Calculated results with some random noise added

{"formula": "4H-SiC", "sg": "P63mc", "case": "complex of a single Sc atom replacing Si and Sc substituting for Si at nearest-neighbour separation", "xc": "approximate HSE06", "fixed-charge binding energy (q = 0) [eV]": -0.19}
{"formula": "monoclinic HfO2", "case": "Lu substituting for Hf and Ba substituting for Hf on neighbouring sites", "xc": "approximate HSE06", "reaction energy gain for Ba_Hf(-2) + Lu_Hf(-1) → Ba_Hf–Lu_Hf(-3) [eV]": -0.18}
{"formula": "silicon", "case": "C-on-Si substitution and P on the Si sublattice side by side", "xc": "approximate HSE06", "complex binding energy with E_F at the valence band's top [eV]": -0.8}
{"formula": "wurtzite GaN", "case": "1NN complex of F substituting for N with the S_N substitutional defect", "xc": "approximate HSE06", "binding energy (positive if they attract) (Fermi level at the valence band's top) [eV]": -1.19}
{"formula": "Hf0.5Zr0.5O2 in hafnia's polar orthorhombic form, with Hf and Zr in alternate (001) planes", "case": "Mg on Hf's site next to Mg on Hf's site", "xc": "approximate HSE06", "remark": "the host may rearrange around Mg_Hf–Mg_Hf(0); the host may rearrange around Mg_Hf(+1); a lower state of Mg_Hf(+1) may be missing", "binding energy with the Fermi level at the host's own trapped hole's level [eV]": 0.96}
{"formula": "α-Al2O3", "case": "nearest-neighbour pair of Ga occupying one Al site and Hf at a site normally held by Al", "xc": "approximate HSE06", "binding energy of the -1 complex [eV]": 2.01}